Estimated by a model fitted to DFT

compound	space group	case	method	remark	result
4H-SiC	P63mc	Te on C's site next to interstitial Li	estimated HSE	shallow levels aren't counted	charge-state transition level (3+/+) referenced to the VBM 1.71 eV
m-O₂Zr	-	vacancy–iron defect pair (Vac_O–Feᵢ)	ML-predicted HSE	shallow levels aren't counted	charge-state transition level (5+/4+) referenced to the VBM 1.07 eV
wurtzite AlN	P63mc	Ga on Al's site next to Sn on Al's site	ML-estimated HSE	shallow levels aren't counted	charge-state transition level (+/-) referenced to the VBM 4.49 eV
monoclinic HfO₂	P2₁/c	copper–sodium defect pair (Cuᵢ–Naᵢ)	ML-predicted HSE	shallow levels aren't counted	charge-state transition level (3+/2+) referenced to the VBM 2.12 eV
rutile GeO₂	-	lutetium–tin defect pair (LuGe–SnGe)	ML-predicted HSE	shallow levels aren't counted	charge-state transition level (0/-) referenced to the VBM 0.64 eV
fluorite CaF₂	-	carbon–cobalt defect pair (C_F–Coᵢ)	surrogate HSE	shallow levels aren't counted	charge-state transition level (0/-) referenced to the VBM 6.43 eV
GaInO₄Zn	P2/m	calcium–iron defect pair (CaGa–FeIn), ordered alloy phase	surrogate HSE	shallow levels aren't counted	charge-state transition level (0/-) referenced to the VBM 0.87 eV
beta-N₄Si₃	P6₃/m	silver–carbon defect pair (AgSi–CSi)	estimated HSE	shallow levels aren't counted	charge-state transition level (+/0) referenced to the VBM 0.46 eV
O₄SiZr	I4₁/amd	molybdenum–vacancy defect pair (MoSi–VO)	ML-predicted HSE	shallow levels aren't counted	charge-state transition level (4+/2+) referenced to the VBM 1.99 eV
tetragonal O₃SrTi	-	iron–chromium defect pair (Fe_Ti–Crᵢ)	estimated HSE	shallow levels aren't counted	charge-state transition level (3+/2+) referenced to the VBM 0.67 eV
cubic O₃Y₂	-	silicon–iron defect pair (Si_Y–Feᵢ)	estimated HSE	shallow levels aren't counted	charge-state transition level (4+/3+) referenced to the VBM 1.04 eV
Ge	-	bismuth-vacancy complex (BiGe–VGe)	ML-predicted HSE	shallow levels aren't counted	charge-state transition level (2-/3-) referenced to the VBM 0.6 eV